Q: What does ML-r²SCAN give for TaRhSi [F-43m, cubic] (300 K)?
A: The κL (isotopically pure) is 47 W m⁻¹ K⁻¹.